Surrogate-model predictions for possibly hypothetical materials (not simulated directly)

At the ML-r2SCAN level, InSc₇Sr₈B₈O₃₂ in P1̄, triclinic (remark: without LO-TO splitting) shows a top optical phonon of 1277 cm-1.

At the ML-r2SCAN level, PrSiSnRu₂ in I4/mmm, tetragonal (remark: without LO-TO splitting) shows a top optical phonon of 362 cm-1.

At the ML-r2SCAN level, MgBe₂P₂O₈ in C2/c, monoclinic (remark: without LO-TO splitting) shows a top optical phonon of 1223 cm-1.

At the ML-r2SCANh level, NaAgSn₂F₁₀·2H₂O in P1, triclinic (remark: without LO-TO splitting) shows a top optical phonon of 3526 cm-1.

According to ML-r2SCAN, silver chloride in F4̄3m, cubic (remark: without LO-TO splitting) has a top optical phonon of 165 cm-1.

At the ML-r2SCANh level, VAl₂O₄ in Pbcm, orthorhombic (remark: without LO-TO splitting) shows a top optical phonon of 836 cm-1.

According to ML-r2SCAN, pentalithium aluminate in Pbca, orthorhombic (remark: without LO-TO splitting) has a top optical phonon of 838 cm-1.

According to ML-r2SCAN+rVV10, RaSiTeSe₂ in Pnma, orthorhombic (remark: without LO-TO splitting) has a top optical phonon of 477 cm-1.

According to ML-PBEsol, In₃Pa₃Sc₄Sr₆S₂₄ in P2₁/c, monoclinic (remark: without LO-TO splitting) has a top optical phonon of 388 cm-1.

According to ML-r2SCAN, CoV₂B₂ in Cm, monoclinic (remark: without LO-TO splitting) has a top optical phonon of 735 cm-1.

According to ML-r2SCAN, SmLiGeO₄ in Pnma, orthorhombic (remark: without LO-TO splitting) has a top optical phonon of 836 cm-1.

At the ML-r2SCAN+rVV10 level, gallium trichloride in P6₃/m, hexagonal (remark: without LO-TO splitting) shows a top optical phonon of 392 cm-1.

According to ML-r2SCAN, sodium hexatitanate in C2/m, monoclinic (remark: without LO-TO splitting) has a top optical phonon of 933 cm-1.

According to ML-r2SCAN, CuIn4SnSe8 in R3m (remark: without LO-TO splitting) has a top optical phonon of 219 cm-1.

According to ML-r2SCAN, Sc7Ta16Ti in P3m1 (remark: without LO-TO splitting) has a top optical phonon of 250 cm-1.

At the ML-r2SCAN level, Co₄YP₂ in P4₂/mnm, tetragonal (remark: without LO-TO splitting) shows a top optical phonon of 376 cm-1.